Output of a DFT surrogate (not simulated directly)

## arsenic in hexagonal close-packed cobalt at 450 K
ML-DFT-r2SCAN results
free energy of segregation to grain boundaries: -0.52 eV